Estimates for ideal, clean interfaces

{"formula": "P-3m1 Nd2O2Se(0001) on P212121 BeO2H2(101)", "xc": "ML-predicted r2SCAN+rVV10", "work of separation [J/m²]": 0.86}
{"formula": "hexagonal Nb3Te4(10-10)/orthorhombic Co2Si(100) junction", "xc": "ML-predicted r2SCAN+rVV10", "work of separation [J/m²]": 2.79}
{"formula": "Rh(001) on TaB(101) (CrB structure)", "xc": "ML-predicted r2SCAN+rVV10", "remark": "this method has passed no lab check, and failed one on pairs that react", "work of separation [J/m²]": 5.21}
{"formula": "cubic KBr(100)/tetragonal Ag2BaGeS4(001) junction", "xc": "ML-predicted r2SCAN+rVV10", "work of separation [J/m²]": 0.32}